Property summary for MgHfN₂: ML-estimated total thermal conductivity, 11.6 W/mK.

Property summary for CeRu4Sb11.5As0.5: ML-estimated bulk modulus, 148 gigapascals.

Property summary for hexagonal DyP₂ (No. 194): ML-estimated c-axis length, 5.78 angstroms.

Property summary for SrHf₀.₂₄Ti₀.₇₆O₃: ML-estimated band-gap energy, 3.41 electron volts.

Property summary for BaMnFeAs₂: ML-estimated Debye temperature, 317 K.

Property summary for V₀.₉₈Nb₀.₀₂: ML-estimated Debye temperature, 301 K.

Property summary for HfGaFe: ML-estimated total thermal conductivity, 3.38 W/mK.

Property summary for KNa₃Sb₂Te₂Se₃: ML-estimated band-gap energy, 1.18 electron volts.